Values estimated by a neural network for possibly hypothetical materials (not first-principles results)

Calculations on CaGdSn₂Ge₂ (space group P6₃/mmc, hexagonal) with ML-r²SCAN, quasi-harmonic to first order yield a mean linear thermal expansion at 300 K by r2SCAN of 15.6 10⁻⁶/K.
With ML-r²SCAN, quasi-harmonic to first order, we obtain for BaAgZnO₃ (space group P1, triclinic) a mean linear thermal expansion at 300 K by r2SCAN of 11.0 10⁻⁶/K.
With ML-r²SCAN+rVV10, we obtain for AuIrS2 (space group R-3m) a mean linear thermal expansion at 300 K of 4.3 ppm/K.
Calculations on NbP (space group P6₃/mmc, hexagonal) with ML-r²SCAN, quasi-harmonic to first order yield a mean linear thermal expansion at 300 K by r2SCAN of 6.4 10⁻⁶/K.
Calculations on ZrNbPd₅Rh (space group Amm2, orthorhombic) with ML-r²SCAN, quasi-harmonic to first order yield a mean linear thermal expansion at 300 K by r2SCAN of 9.7 10⁻⁶/K.
With ML-r²SCAN, we obtain for Rb₂RaTi₄PtO₁₁ (space group Pmmn, orthorhombic) a mean linear thermal expansion at 300 K of 9.3 ppm/K.
With ML-r²SCAN+rVV10, quasi-harmonic to first order, we obtain for CaAlO₂Br (space group P2₁/m, monoclinic) a mean linear thermal expansion at 300 K by r2SCAN of 12.3 10⁻⁶/K.
Calculations on ordered Hf₀.₂₅Ti₀.₇₅Mn (space group P4/mmm, tetragonal) with ML-r²SCAN, quasi-harmonic to first order yield a mean linear thermal expansion at 300 K by r2SCAN of 12.3 10⁻⁶/K.
With ML-r²SCAN, we obtain for SrNb₇O₉ (space group P4/mmm, tetragonal) a mean linear thermal expansion at 300 K of 6.5 ppm/K.
Calculations on Cd₁₅Te₄Se₂SO₈ (space group P-1, triclinic) with ML-r²SCAN yield a mean linear thermal expansion at 300 K of 5.4 ppm/K.
Calculations on MnPd4 (space group I4/m) with ML-r²SCAN, quasi-harmonic to first order yield a mean linear thermal expansion at 300 K by r2SCAN of 12.7 10⁻⁶/K.
With ML-r²SCAN, we obtain for Ta₅Nb₁₀Si₉ (space group Imm2, orthorhombic) a mean linear thermal expansion at 300 K of 6.2 ppm/K.